Estimated by a model fitted to DFT

Crystal; Functional; Remark; Result
Ti(0001) on top of Y-terminated YB₂(112̄1); ML-r2SCAN+rVV10; this method has passed no lab check, and failed one on pairs that react; ideal work of separation (W_sep) 2.62 J/m^2
δ-NbN(100) on top of Na(100); ML-r2SCAN+rVV10; -; separation work 0.61 J/m^2
Mo₂B(001) on top of LaLuO₃(100); ML-r2SCAN+rVV10; this method failed a lab check: work of separation; separation work 2.03 J/m^2
Ti₂AlN(0001) on top of Li₂ZrF₆(101̄0); ML-r2SCAN+rVV10; this method failed a lab check: work of separation; separation work 0.58 J/m^2
TiAl(101) on top of K₂SnCl₆(110); ML-r2SCAN+rVV10; this method failed a lab check: work of separation; separation work 1.27 J/m^2
La(001) on TaN(001) (rock salt structure); ML-r2SCAN+rVV10; this method has passed no lab check, and failed one on pairs that react; ideal work of separation (W_sep) 1.99 J/m^2
PdCoO₂(0001) on top of Ho(101̄1); ML-r2SCAN+rVV10; -; separation work 5.9 J/m^2
CuAl₂(101) on top of Hf₃Si₂(111); ML-r2SCAN+rVV10; -; separation work 3.19 J/m^2
K₂PtCl₄(001) on top of BeS(110); ML-r2SCAN+rVV10; -; separation work 0.16 J/m^2
Li(110) on top of Mo₂C(010); ML-r2SCAN+rVV10; -; separation work 2.66 J/m^2
AlInP₂(112) [zincblende (110)] on top of InGaO₃(0001); ML-r2SCAN+rVV10; -; separation work 1.76 J/m^2
AlAs(110) on top of NiFe₂O₄(100) [spinel (110)]; ML-r2SCAN+rVV10; -; separation work 1.98 J/m^2
V(110) on top of Pd₂B(101); ML-r2SCAN+rVV10; -; separation work 4.57 J/m^2
Fm-3m Rb2PtCl6(111) on Fm-3m PbF2(111); ML-r2SCAN+rVV10; -; separation work 0.36 J/m^2
LaRh(010) on top of Nb(111); ML-r2SCAN+rVV10; -; separation work 2.44 J/m^2
Sr(111) on Si-ended RuSi(111) (caesium chloride structure); ML-r2SCAN+rVV10; this method has passed no lab check, and failed one on pairs that react; ideal work of separation (W_sep) 2.65 J/m^2